{"compound": "Ba2PdSn", "space_group": "Amm2", "method": "ML-r2SCAN+rVV10", "estimated electronic band gap [eV]": 0.00}
{"compound": "Ag2NbO2(PO4)", "space_group": "C2/m", "system": "(10-1) slab, from the bulk band edges", "method": "ML-DFT-r2SCAN", "ionization energy [eV]": 6.61}
{"compound": "Sc2HgB2O6F2", "space_group": "P-1", "method": "ML-DFT-HSE06", "ε_inf": 3.31}
{"compound": "Ba(110) on AlPO4(10−12) (berlinite structure)", "method": "ML-r2SCAN+rVV10 with HSE06 band edges", "n-type Schottky barrier [eV]": 1.61}
{"compound": "cubic Mo (110)/cubic CaF2 (110) junction", "method": "ML-r2SCAN+rVV10", "remark": "this method failed a lab check", "work of separation per unit area [J/m^2]": 0.72}
{"compound": "BaWO4", "space_group": "I41/a", "method": "ML-HSE06 with spin-orbit coupling where it matters, over all directions", "average electron effective mass [m_e]": 2.17}
{"compound": "Co(0001) on NiSi(111) (MnP structure)", "method": "ML-r2SCAN+rVV10", "remark": "this method failed a lab check", "interface separation energy [J/m^2]": 3.75}
{"compound": "SrThO3", "space_group": "Pnma", "system": "Nb on Th's site", "method": "ML-DFT-HSE06", "remark": "further charges may be stable", "(+1/0) charge transition level above the VBM [eV]": 4.08}